| Crystal | Functional | Remark | Average coordination number Z |
|---|---|---|---|
| a-Fe$_{40}$Te$_{32}$B$_{28}$ | ML-r²SCAN | a learned potential made the glass | 7.3 |
| a-Hf$_{90}$N$_{10}$ (2.479 g/cm3) | ML-r²SCAN+rVV10 | a learned potential made the glass; the potential biases the coordination | 8.1 |